Estimates, from a fitted model

For each compound: ML-estimated C12 [GPa]; ML-estimated bulk modulus [GPa]; ML-estimated melting point [K]; ML-estimated maximum zone-centre phonon frequency [cm⁻¹]; ML-estimated volume per atom [Å^3]
Cu1.788Ca1.192O4: 64 110 1434 696 11.70
Cu2CrSe: 69 90 1286 258 14.90
YSi2Ni2C (I4/mmm): 110 150 1769 660 13.50
Co0.6Ir0.4 (Fm-3m): 190 250 1838 234 12.49
Mn2.43Mg0.47Ca0.12Al1.98C2.95Ge0.05O12: 100 130 1358 1446 10.02
Li2Pd(IBr2)2: 13 17 554 322 28.2
Zr0.85Ti0.15C0.94: 110 220 3427 614 12.88
Cu0.9977Sn0.0023: 120 140 1351 246 11.76
Eu2Hf2O7: 100 180 2520 733 13.28
Fe0.64Ni0.36: 110 120 1501 291 11.95
Br3N: 5.2 8.0 249 793 29.6
Fe3VP2S10: 30 40 1160 592 19.83
EuO0.0384Te0.9216: 8 41 1845 133 35.0
WRhNb: 190 270 2155 289 15.66
Te0.1Rh0.9: 150 230 1942 251 14.69
Zn2Li: 28 52 827 301 14.98